Output of a DFT surrogate:

When melt-quenched amorphous Fe57Mg22B14P7 is calculated with ML-r²SCAN (remark: a learned potential made the glass), the formation energy is -0.01 eV atom⁻¹.
We ran ML-r2SCAN+rVV10 on glassy Si0.73Y0.27O0.31N1.037 (remark: a learned potential made the glass) and found that its formation energy is -1.73 eV atom⁻¹.
We ran ML-r²SCAN on amorphous Ti75Zr25 (remark: a learned potential made the glass) and found that its formation energy is 0.13 eV atom⁻¹.
We ran ML-r²SCAN on melt-quenched amorphous Co65B20Nb15 (remark: a learned potential made the glass) and found that its formation energy is -0.03 eV atom⁻¹.
We ran ML-r2SCAN+rVV10 on glassy 53.8Nb2O5-46.2HfO2 (mol%) (remark: a learned potential made the glass) and found that its formation energy is -3.09 eV atom⁻¹.
We ran ML-r2SCAN+rVV10 on amorphous Si50P30Al20 oxide (remark: a learned potential made the glass) and found that its formation energy is -2.81 eV atom⁻¹.
When amorphous Sb14As15Te71 is calculated with ML-r2SCAN+rVV10 (remark: a learned potential made the glass), the formation energy is 0.08 eV atom⁻¹.
We ran ML-r2SCAN+rVV10 on glassy 58TeO2-39ZnO-3TiO2 (mol%) (remark: a learned potential made the glass) and found that its formation energy is -1.34 eV atom⁻¹.